Surrogate-model predictions

β-Ga2O3, P on O's site next to interstitial K by ML-estimated HSE06 → E_B (neutral) 2.13 eV